Values estimated by a neural network for real and hypothetical materials (not first-principles results):

[ML-r2SCAN+U+rVV10] CrSiFe6·4H2O (space group P21/c): heat of formation = -0.59 eV per atom